All values below are estimates from a machine-learned model of what the named method would give, not calculations or measurements. Some random noise has been added.

If you need the binding energy (positive if they attract) (between neutral defects) for H_Se–Br_Se in zinc(II) selenide, ML-predicted DFT-HSE06 gives about 1.64 eV.
The ML-predicted DFT-HSE06 data give the binding energy of the complex (neutral pair from neutral constituents, positive means attraction) for the Ti_i-Cr_Ga complex in cubic gallium arsenide as 1.5 eV.
Result for one Sn atom in place of a host Si atom at the interface between VCoSi and Si (111) (remark: an idealized interface), ML-predicted DFT-r2SCAN level, best-site segregation energy: -0.3 eV.
The ML-predicted DFT-r2SCAN segregation energy (negative when the best interface site is more stable than a site inside the semiconductor) for As occupying one Si site at the interface that Si (100) forms with K (remark: an idealized interface) is -1.5 eV.
Question: For Te on Se's site next to interstitial Cl in 2H-WSe2 (P63/mmc), what is the pairing energy for neutral defects (positive means attraction) in ML-predicted DFT-HSE06? Answer: 0.2 eV.
The table lists the ML-predicted DFT-r2SCAN relaxed adhesion energy (work per area to split the interface, minimized over which surface keeps the impurity) for HfSi2 (101) (C49 type) coated with NiAl (110), with C at 12.7 atoms per nm² at the boundary (remark: not checked against measurements) as about 1.7 J/m2.
Here the neutral-interstitial binding energy for one Zn atom in an interstitial position bound to a vacancy whose nearest neighbours include two Bi in silicon-I is given by ML-predicted DFT-HSE06 as about 3.8 eV.
ML-predicted DFT-r2SCAN | a single N interstitial at the interface of SiGe (110) with an overlayer of YB12 (remark: an idealized interface) | segregation energy (minimum dopant energy over interface sites minus its energy within the semiconductor) | about -2.55 eV
Note that the ML-predicted DFT-r2SCAN solute segregation energy (energy with the dopant at its preferred interface site less that with it in the semiconductor) for Al at an interstitial site where RhO2 meets Si (110) (remark: an idealized interface) is -5.7 eV.
What does ML-predicted DFT-r2SCAN give for the interfacial dopant segregation energy of one Co atom in an interstitial position at the boundary between Si (111) and a film of Pt2Si (remark: an idealized interface)? -1.8 eV.
Note on F on O's site next to interstitial Pt in alpha-quartz GeO2 (P3121): binding energy (positive if they attract) (between neutral defects) with ML-predicted DFT-HSE06 is about 1.7 eV.
Estimated interstitial detachment energy (cost of moving the added interstitial far from the cluster, all species neutral) for the complex formed when interstitial Cu joins a vacancy whose nearest neighbours include three P in diamond-cubic Ge (ML-predicted DFT-HSE06): about 3.7 eV.
The table lists the ML-predicted DFT-HSE06 binding energy (positive if they attract) (between neutral defects) for Al on Ge's site next to Bi on Ge's site in diamond-cubic Ge (Fd-3m) as about 1.36 eV.
Next is As on Si's site next to interstitial Li in diamond cubic Si (Fd-3m), where ML-predicted DFT-HSE06 puts the binding energy of the complex (energy released on pairing) for neutral pair from neutral constituents at 0.3 eV.
The ML-predicted r²SCAN+rVV10 prediction for the relaxed adhesion energy (work per area to split the interface, minimized over which surface keeps the impurity) of an interface holding B at a coverage of 1/3 ML between Pd (111) and MoB (112) (α-MoB type) (remark: this method has passed no lab check, and failed one on pairs that react) is 3.36 J/m2.
Applied to the In_Si substitutional defect at the Si (111) face beneath a layer of YS (relaxed from COD 1539528) (remark: an idealized interface), ML-predicted DFT-r2SCAN gives the interfacial segregation energy (energy at the preferred interface site, taking the semiconductor interior as zero) as about -0.7 eV.
